amorphous ZrNbTaOx (Zr:Nb:Ta = 45:40:15) was studied in ML-r2SCAN meta-GGA (remark: a learned potential made the glass), where its static relative permittivity equals 22.3. Sn2GeO4 (Cc, monoclinic) was studied in ML-r2SCAN+rVV10, where its effective mass of holes equals 1.21 m_0. Nb2CS2/1L-ZrSe3 was studied in ML-r2SCAN+rVV10, where its rigid work of separation equals 0.33 J/m2. CaZnH4O4 (P-3m1, trigonal) was studied in ML-r2SCAN meta-GGA, where its static dielectric constant equals 7.2. Within ML-r2SCAN with HSE06 band edges, S_Se in Cu2ZnGeSe2S2 (Pmn21, orthorhombic) (growth conditions giving the lowest defect formation energy) (remark: further charges may be stable) is found to have a formation energy for EF in the middle of the band gap of 0.02 eV. Within ML-DFT (PBEsol), Co3GaC2(0001) (P63/mmc, hexagonal) is found to have an E_surf of 1.94 J/m2. Within ML-r2SCAN meta-GGA, Bi3AsSe4S2 (P1) is found to have a B0 of 21.4 GPa. Within ML-r2SCAN+rVV10 with HSE06 band edges, hexagonal MnBi(10-11)/cubic GaSb(110) (remark: this method failed a lab check) is found to have an Ec − EF at the interface of 0.57 eV. a crystalline Hf3YN4 electrode on a-HfSiO4 was studied in ML-r2SCAN meta-GGA (remark: a learned potential made the glass; this method failed a lab check), where its metal gate effective work function equals 4.51 eV. CaSc2InO4 (I-42m) was studied in ML-r2SCAN meta-GGA, where its predicted band gap equals 0.00 eV. Within ML-r2SCAN meta-GGA, BaZn(SiO3)F2 (P21212) is found to have a κL (avg., isotopically pure, 300 K, r2SCAN-BTE) of 1.46 W/mK. Within ML-r2SCAN+rVV10, RhScGa2(101) (P21, monoclinic) is found to have a work function φ of 4.12 eV. KSrP3O9 (P-1, triclinic) was studied in ML-r2SCAN+rVV10, where its κL (avg., isotopically pure, 300 K, r2SCAN-BTE) equals 1.30 W/mK. Within ML-r2SCAN with HSE06 band edges, the PdCu/H-terminated diamond(110) interface (remark: this method failed a lab check) is found to have an Ec − EF at the interface of 4.88 eV. hexagonal WN(0001)/orthorhombic Te2SO7(010) was studied in ML-r2SCAN+rVV10 with HSE06 band edges (remark: this method failed a lab check), where its Ec − EF at the interface equals 2.17 eV. Within ML-r2SCAN meta-GGA, BeFeSiN3 (Cc, monoclinic) is found to have an electronic contribution to the dielectric constant of 6.72. amorphous Pd67Si26Sc7 oxide was studied in ML-r2SCAN meta-GGA (remark: a learned potential made the glass), where its energy of formation equals -1.98 eV atom⁻¹. Within ML-r2SCAN meta-GGA, Ba2SnF8 (C2/m) is found to have an electronic contribution to the dielectric constant of 2.20. tetragonal W2B(211) grown on half-Heusler NbFeSb(110) was studied in ML-r2SCAN+rVV10 (remark: this method failed a lab check), where its work per unit area to separate the interface into two free surfaces equals 4.27 J/m2. the Ta2Se/BeTe(110) interface was studied in ML-r2SCAN meta-GGA, where its specific interface energy γi equals 0.20 J/m2. GaSb/InP0.875Sb0.125 on CdTe(001) was studied in ML-HSE06 + SOC (remark: this method failed a lab check), where its conduction band lineup (InP0.875Sb0.125 measured from GaSb) equals -0.37 eV. Si4PtS8 (C222, orthorhombic) was studied in ML-r2SCAN+rVV10 (remark: without LO-TO splitting), where its highest-frequency Γ mode without LO–TO splitting equals 605 cm⁻¹. a film of RuAl(110) on AlPO4(10−12) (berlinite type) was studied in ML-r2SCAN+rVV10 (remark: this method failed a lab check), where its reversible work per unit area to separate the interface into two free surfaces equals 0.77 J/m2. Li_Be in Be2SiSe4 (I-4, tetragonal) was studied in ML-r2SCAN+rVV10 with HSE06 band edges (remark: further charges may be stable), where its (0/-) defect level above the top of the valence band equals 0.40 eV. LaBi7Si8O28(201) (C2, monoclinic) was studied in ML-r2SCAN meta-GGA, where its ionization potential (IP) equals 6.14 eV. Within ML-r2SCAN+rVV10 with HSE06 band edges, Te_Bi in Bi2Te3 (C2/m, monoclinic) (remark: further charges may be stable) is found to have a (+/0) defect level above the top of the valence band of 0.55 eV. Within ML-r2SCAN meta-GGA, Er2V2O3(10-1) (C2/m, monoclinic) is found to have a work function φ of 2.77 eV. amorphous SiBaNbOx (Si:Ba:Nb = 47:41:12) was studied in ML-r2SCAN+rVV10 (remark: a learned potential made the glass), where its mass per unit volume equals 4.14 g/cm3. Within ML-r2SCAN with HSE06 band edges, the YB12/InGaAs2(001) interface (remark: this method failed a lab check) is found to have an Ec − EF at the interface of -0.17 eV. Th3V4Si4(013) (Immm, orthorhombic) was studied in ML-r2SCAN meta-GGA, where its work function φ equals 3.49 eV. Within ML-r2SCAN meta-GGA, BaSnGe3O9 (P-6c2, hexagonal) is found to have a κL (avg., isotopically pure, 300 K, r2SCAN-BTE) of 2.68 W/mK. FeSb2F8 (P-1) was studied in ML-r2SCAN+U+rVV10 and HSE06, where its static dielectric constant equals 11.3.